compound & space group & method & C12 [GPa] \\
\hline
Zr₆Ta₄Al₂BRh₈ & R3m & ML-r2SCAN & 140 \\
Zr₂N & Pbcn & ML-r2SCAN & 118 \\